Machine-learning estimates, not calculations

Q: What does ML-HSE06 give for a calcium atom occupying a strontium site next to rhenium at a strontium site in tetragonal SrTiO3?
A: The binding energy of the neutral pair is -0.09 eV.

Q: What does ML-HSE06 give for the 1NN complex of the In-on-Zr substitution with As at a site normally held by O in monoclinic ZrO2 (space group P21/c) (remark: shallow levels aren't counted)?
A: The transition level for +6/+4 relative to the VBM is 0.98 eV.

Task: estimate the ML-predicted HSE06 result for the C_As-Re_Ga complex in zinc-blende GaAs (remark: shallow levels aren't counted).
Answer: transition level above valence band (+1/0) 0.56 eV

Task: estimate the surrogate HSE06 result for Li on the Hf site next to Sn at a Hf site in monoclinic HfO2.
Answer: binding energy for E_F pinned at the conduction band's bottom -0.83 eV

Task: estimate the surrogate HSE06 result for Ge occupying one Ga site paired with W substituting for Ga at nearest-neighbour distance in β-Ga2O3.
Answer: charge-neutral pair binding energy -0.05 eV

Q: What does ML-predicted HSE06 give for the Li interstitial immediately neighbouring interstitial C in diamond (C)?
A: The neutral binding energy is 4.58 eV.

Task: estimate the surrogate HSE06 result for Ta on La's site next to interstitial C in rhombohedral LaAlO3 (remark: shallow levels aren't counted).
Answer: +3/+2 thermodynamic level below the CBM 2.96 eV

Q: What does ML-predicted HSE06 give for Ca on B's site next to Si on B's site in bulk hexagonal BN?
A: The pair binding energy (Ca_B(0) + Si_B(+1) → Ca_B–Si_B(+1)) is 0.87 eV.

Q: What does ML-HSE06 give for the first-neighbour pair formed by an interstitial C atom and Zn occupying one Ce site in fluorite CeO2 (remark: shallow levels aren't counted)?
A: The depth of the 0/-2 level below the CBM is 0.41 eV.

Task: estimate the estimated HSE06 result for the C_Si-Na_Si complex in α-quartz SiO2 (remark: shallow levels aren't counted).
Answer: ε(-1/-2) referenced to the valence band edge 3.43 eV

Q: What does ML-HSE06 give for a nearest-neighbor pair of a F interstitial and Li in place of one Zn atom in zincite (ZnO) (remark: shallow levels aren't counted)?
A: The transition level above valence band (-1/-2) is 1.53 eV.

Task: estimate the surrogate HSE06 result for the O interstitial with Na substituting for Zr as its nearest neighbour in Hf0.5Zr0.5O2 in hafnia's polar orthorhombic form, with Hf and Zr in alternate (001) planes.
Answer: binding energy associated with Na_Zr(0) + O_i(0) → Na_Zr–O_i(0) 1.73 eV

Task: estimate the estimated HSE06 result for boron replacing an aluminum atom next to chlorine substituting for nitrogen in wurtzite AlN.
Answer: binding energy for all-neutral constituents 1.57 eV

Task: estimate the ML-HSE06 result for a complex of B on the C site and Be substituting for Si in 3C-SiC (space group F-43m) (remark: shallow levels aren't counted).
Answer: transition level for 0/-1 relative to the VBM 0.56 eV

Q: What does ML-HSE06 give for the Ca_Ga-Se_N pair in wurtzite GaN?
A: The binding energy evaluated at the valence band's top is 0.19 eV.

Q: What does surrogate HSE06 give for Hf on In's site next to Sn on In's site in bixbyite In2O3?
A: The binding energy (positive if they attract) (between neutral defects) is -0.34 eV.